Estimates, from a fitted model

Columns: ML-estimated ionization energy [electron-volts]; ML-estimated thermal conductivity [W/(m K)]; ML-estimated bulk modulus [GPa]
Sn$_2$Ba$_5$S$_9$: 5.30 0.9 35.9
Hg$_3$Tl$_2$GeTe$_6$: 5.47 0.33 24.9
NaCs2C6IrN6: 8.02 1.6 23.1
SrH5N2SnCl3 (Pm-3m): 6.28 0.8 20.9
PbCON: 6.18 1.7 39.0
LiNa$_2$Sb (Fm-3m): 3.35 2.2 25.6
Au$_2$Cs$_3$Cl$_9$: 7.25 0.62 11.1
CuKSeF: 4.39 3.6 31.7
Ge2S3: 6.18 3.0 19.6